compound & symmetry & functional & predicted band gap [eV] \\
\hline
Cu₆UGe₃Te₉ & P-31m & ML-DFT-r2SCAN & 0.0 \\